ML estimates (not calculations)

ML-DFT (r2SCAN) run on TcCu2Sn in P63/mmc finished: rms band velocity at the Fermi level = 4.25 ×10⁵ m/s